compound & space group & case & theory & E$_{vac}$ − E$_{VBM}$ [eV] \\
\hline
C$_{15}$H$_{20}$O$_{3}$ (0 0 1) & P$\bar{1}$ & from the bulk band edges & ML-r2SCAN & 5.00 \\